Bi₁₀ZnZr₇O₃₀ (P3)
functional: ML-HSE06
estimated bandgap: 3.9 eV